Mn0.1Ti0.9: ML-estimated polycrystalline Young's modulus = 100 GPa